# Surrogate-model predictions for real and hypothetical materials (not calculations)

ML-r2SCAN meta-GGA run on BaIrGe (space group Pmmn) finished: lateral contraction ratio ν = 0.263